Compound; Symmetry; Method; Electron effective mass [m₀]
K₂VSeS₂; #12; ML-r2SCAN+rVV10; 3
C7H10Al2O5; P-1; ML-r2SCAN+rVV10; 6
Cu₆CdFe₂Sn₃S₁₂; #1; ML-r²SCAN; 0.6
Rb₂PaS₃; #12; ML-r2SCAN+rVV10; 8
Ba₃In₂As₄; #15; ML-r2SCAN+rVV10; 0.4
Ba7SrNb16O48; Fmm2; ML-r²SCAN; 1.1
BaCu(CO₃)₂; #2; ML-r²SCAN; 15
Ba₃HfZrAl₂S₁₀; #186; ML-r2SCAN+rVV10; 0.8